Calculated results with some random noise added

Calculations on a fluorine–titanium defect pair (F_O–Ti_Hf) in HfO2 (hafnium oxide) (Pca21, orthorhombic) with approximate HSE06 yield a binding energy (positive if they attract) (F_O(+1) + Ti_Hf(+1) → F_O–Ti_Hf(+2)) of 0.08 eV.